Surrogate-model predictions

Sc on Hf's site next to interstitial Zr in HfZrO4 [Pc] (an ordered alloy) was studied in ML-estimated HSE06 (remark: shallow levels aren't counted), where its (2−/3−) defect level below the bottom of the conduction band equals 0.24 eV. Within ML-predicted HSE06, arsenic replacing zirconium adjacent to germanium replacing zirconium in monoclinic ZrO2 [#14] is found to have an E_bind (As_Zr′ + Ge_Zr× -> (As_Zr–Ge_Zr)′, positive = bound) of 0.34 eV. Boron replacing silicon adjacent to strontium replacing silicon in alpha-quartz SiO2 was studied in surrogate HSE06 (remark: shallow levels aren't counted), where its (2−/3−) defect level above the top of the valence band equals 5.01 eV. Nitrogen replacing silicon adjacent to interstitial chromium in 4H-SiC was studied in surrogate HSE06, where its E_bind (N_Si× + Cr_i• -> (N_Si–Cr_i)•, positive = bound) equals 2.22 eV. Within ML-estimated HSE06, iodine replacing oxygen adjacent to iodine replacing oxygen in B4 ZnO is found to have an E_bind (I_O• + I_O• -> (I_O–I_O)••, positive = bound) of -0.36 eV. Within ML-estimated HSE06, substitutional boron adjacent to substitutional gallium in diamond cubic Si is found to have an E_bind (B_Si′ + Ga_Si′ + h⁺ -> (B_Si–Ga_Si)′, positive = bound) of -0.02 eV. Sodium replacing aluminum adjacent to interstitial beryllium in alpha-Al2O3 was studied in surrogate HSE06, where its E_bind (Na_Al′ + Be_i•• -> (Na_Al–Be_i)•, positive = bound) equals 1.74 eV. Arsenic replacing hafnium adjacent to indium replacing hafnium in o-HfO2 [#29] was studied in ML-predicted HSE06, where its E_bind (As_Hf′ + In_Hf′ -> (As_Hf–In_Hf)′′, positive = bound) equals 0.05 eV. Selenium replacing arsenic adjacent to an indium vacancy defect in CuAu-I ordered In0.5Ga0.5As (ordered alloy phase) was studied in surrogate HSE06 (remark: shallow levels aren't counted), where its (0/−) defect level above the top of the valence band equals 0.18 eV. Germanium replacing indium adjacent to interstitial chlorine in ZB InP was studied in estimated HSE06, where its E_bind (EF at the VBM, positive = bound) equals -0.12 eV. Carbon replacing phosphorus adjacent to a phosphorus vacancy defect in zinc-blende GaP [#216] was studied in ML-estimated HSE06, where its E_bind (neutral pair from neutral constituents, positive = bound) equals 1.87 eV. C on In's site next to N on O's site in bixbyite In2O3 [Ia-3] was studied in surrogate HSE06, where its E_bind (C_In• + N_O•• -> (C_In–N_O)•••, positive = bound) equals 2.05 eV. Within estimated HSE06, manganese replacing germanium adjacent to scandium replacing germanium in alpha-quartz GeO2 [#152] is found to have an E_bind (Mn_Ge• + Sc_Ge′ -> (Mn_Ge–Sc_Ge)×, positive = bound) of 1.21 eV. B on W's site next to interstitial C in 2H-WSe2 [P63/mmc] was studied in ML-estimated HSE06, where its E_bind (B_W′ + C_i•• -> (B_W–C_i)•, positive = bound) equals 2.4 eV. Within ML-predicted r2SCAN, S migration by the vacancy mechanism in W [Im-3m] (bcc, on W's site, paired with a vacancy of W) is found to have a migration barrier of 1.94 eV. Within ML-predicted HSE06, tantalum replacing tungsten adjacent to tantalum replacing tungsten in 2H-WS2 [#194] is found to have an E_bind (Ta_W′ + Ta_W′ -> (Ta_W–Ta_W)′′, positive = bound) of -0.63 eV. Ga on Mo's site next to interstitial Cu in 2H-MoS2 [P63/mmc] was studied in ML-predicted HSE06, where its E_bind (EF at the CBM, positive = bound) equals 1.28 eV. Within ML-HSE06, scandium replacing zinc adjacent to interstitial iron in sphalerite (ZnS) (remark: shallow levels aren't counted) is found to have a (2+/+) defect level above the top of the valence band of 1.6 eV. Fe on Al's site next to interstitial N in wurtzite AlN [P63mc] was studied in ML-predicted HSE06, where its E_bind (Fe_Al× + N_i′ -> (Fe_Al–N_i)′, positive = bound) equals 0.95 eV. Within ML-HSE06, In on Be's site next to Ta on Be's site in wurtzite BeO [P63mc] (remark: shallow levels aren't counted) is found to have a (0/−) defect level above the top of the valence band of 7.56 eV. Within surrogate HSE06, fluorine replacing oxygen adjacent to antimony replacing yttrium in cubic Y2O3 is found to have an E_bind (F_O′ + Sb_Y′′ -> (F_O–Sb_Y)′′′, positive = bound) of 1.08 eV. Phosphorus replacing gallium adjacent to zinc replacing gallium in monoclinic Ga2O3 was studied in ML-HSE06 (remark: shallow levels aren't counted), where its (+/−) defect level above the top of the valence band equals 4.1 eV. Within ML-HSE06, carbon replacing silicon adjacent to interstitial iron in zinc-blende Si0.5Ge0.5 (ordered alloy phase) is found to have an E_bind (EF at the CBM, positive = bound) of 0.07 eV. Within ML-HSE06, Nb on Zn's site next to interstitial Li in InGaZnO4 [P2/m] (an ordered alloy) (remark: shallow levels aren't counted) is found to have a (4+/3+) defect level above the top of the valence band of 1.84 eV.